Machine-learning estimates, not calculations

ML-predicted HSE06 hybrid DFT predicts that a pair made of Sb on a lattice site and the vanadium interstitial in c-Si has an association energy for neutral pair from neutral constituents (positive = bound) of 0.34 eV.

ML-estimated HSE06 gives a nearest-neighbor pair of Cl at a Ge site and Al at a Ge site in α-Ge an energy gain upon Al_Ge(-1) + Cl_Ge(+3) → Al_Ge–Cl_Ge(+2) of 1.51 eV.

ML-estimated HSE06 predicts that the Sc_Hf substitutional defect paired with substitutional Ga on the Hf site at nearest-neighbour distance in Hf0.5Zr0.5O2 in hafnia's polar orthorhombic form, with Hf and Zr in alternate (001) planes has a binding energy of the complex formed via Ga_Hf(+1) + Sc_Hf(0) → Ga_Hf–Sc_Hf(+1) of 0.88 eV.

ML-HSE06 predicts that a carbon atom at an interstitial site beside zirconium on the gallium site in monoclinic Ga2O3 has a binding energy (positive if they attract) (Zr_Ga(+1) + C_i(0) → Zr_Ga–C_i(+1)) of 0.25 eV.

surrogate HSE06 gives Ca on Al's site next to a vacancy of O in θ-Al2O3 a Fermi-level-dependent binding energy at the conduction band's bottom of 0.56 eV.

ML-predicted HSE06 predicts that Y on the Zr sublattice directly beside the W_Zr substitutional defect in monoclinic ZrO2 has a neutral-state association energy of 3.36 eV.

estimated HSE06 gives a complex of a Ti vacancy and a Cl interstitial in anatase TiO2 [I41/amd] a neutral binding energy of 2.24 eV.

estimated HSE06 predicts that substitutional Ti on the Hf site in the first coordination shell of one Sn atom in place of a host Hf atom in polar orthorhombic HfO2 has a defect-pair binding energy for Sn_Hf(0) + Ti_Hf(-1) → Sn_Hf–Ti_Hf(-1) of 0.08 eV.